Estimated by a model fitted to DFT

Crystal, Space group, System, Functional, Result
c-BN, -, W_B substitutional defect next to the La-on-B substitution, surrogate HSE06, stabilization energy of the pair in La_B(0) + W_B(+1) → La_B–W_B(+1) 0.58 eV
4H-SiC, P63mc, Ti at a site normally held by C adjacent to one Li atom in an interstitial position, surrogate HSE06, pair binding energy for a Fermi level at the conduction band's bottom 1.24 eV
polar orthorhombic HfO2, -, Re at a site normally held by Hf adjacent to one Sr atom in place of a host Hf atom, estimated HSE06, binding energy (positive if they attract) (Fermi level at mid-gap) 0.55 eV
cubic Y2O3, -, S_O-Zr_Y pair, estimated HSE06, binding energy (positive if they attract) (S_O(+2) + Zr_Y(+1) → S_O–Zr_Y(+3)) -0.23 eV
cubic BAs, -, Ga on B's site next to interstitial Be, estimated HSE06, Fermi-level-dependent binding energy at the valence band's top 0.04 eV
zinc-blende GaAs, -, Sr_Ga-Te_As pair, ML-estimated HSE06, charge-conserving binding energy for Sr_Ga(-1) + Te_As(+1) → Sr_Ga–Te_As(0) 0.43 eV
periclase (MgO), -, one N atom in place of a host O atom next to Zn at a site normally held by Mg, surrogate HSE06, binding energy (positive if they attract) (between neutral defects) 0.43 eV
β-Ga2O3, -, F_O-P_Ga complex, surrogate HSE06, Fermi-level-dependent binding energy at the conduction band's bottom 0.55 eV
alpha-Al2O3, -, Lu on the Al sublattice and the C-on-O substitution on neighbouring sites, ML-estimated HSE06, reaction energy gain for C_O(+3) + Lu_Al(0) → C_O–Lu_Al(+3) 0.72 eV
monoclinic ZrO2, -, "extra, interstitial chlorine atom beside substitutional zinc on the zirconium sublattice", estimated HSE06, binding energy (positive if they attract) (Zn_Zr(-2) + Cl_i(-1) → Zn_Zr–Cl_i(-3)) 0.38 eV
quartz-type GeO2, -, substitutional Se on the O site and an interstitial Na atom on neighbouring sites, surrogate HSE06, binding energy (positive if they attract) (Se_O(0) + Na_i(-1) → Se_O–Na_i(-1)) 0.85 eV
InGaZnO4, P2/m, "B occupying one Ga site next to K on the Zn sublattice, an ordered alloy", estimated HSE06, binding energy (positive if they attract) (B_Ga(0) + K_Zn(0) → B_Ga–K_Zn(0)) 0.94 eV